Surrogate-model predictions

crystal & method & remark & work of separation [J/m²] \\
\hline
AgMg(110) deposited on S-terminated 211 MAX-structured Ti2SC(0001) & surrogate r2SCAN+rVV10 & this method has passed no lab check, and failed one on pairs that react & 1.83 \\
Pm-3m ZrRu(110) on C2/m In2Ge2O7(110) & surrogate r2SCAN+rVV10 & this method failed a lab check: work of separation & 2.85 \\
cubic Li2S(111)/trigonal BiPO4(0001) & surrogate r2SCAN+rVV10 & - & 0.8 \\
Pd(001) deposited on orthorhombic perovskite-structured CaTiO3(100) & surrogate r2SCAN+rVV10 & this method failed a lab check: a work of adhesion's change between two substrates & 1.09 \\